Estimates, from a fitted model

# ML-estimated longitudinal sound velocity [km/s]; ML-estimated formation enthalpy [eV per atom]; ML-estimated highest phonon frequency [cm⁻¹]; ML-estimated Debye characteristic temperature [K]; ML-estimated thermal conductivity k [W/(m K)]
Cu0.5Ag0.5InTe2: 3.37, -0.31, 177, 180, 1.87
Mg2Si0.49Sn0.46Zn0.04Bi0.01: 5.9, -0.24, 277, 420, 3.12
Ga0.23In1.77O3: 6.0, -1.94, 665, 430, 7.8
Zn5BrN3: 5.4, -0.32, 657, 350, 3.52
Rb2Be3ZnSn2S9: 4.12, -1.03, 616, 260, 1.23
AgFeSb4: 4.03, -0.02, 228, 260, 1.36
Ca10ZrAs8P: 4.95, -1.28, 317, 310, 1.31
SrCaZnSb2: 3.85, -0.90, 214, 230, 1.25
Ba3B4H2O10: 4.65, -2.75, 2485, 330, 1.99
Cs5Sb2I11: 2.03, -1.09, 141, 100, 0.307
La0.95Co0.05: 2.60, -0.06, 133, 140, 6.8
Rh0.8Mn0.2: 5.7, -0.14, 234, 420, 48.3